Estimates, from a fitted model

YbGe8Pt2 — ML-estimated elastic modulus E: 167 GPa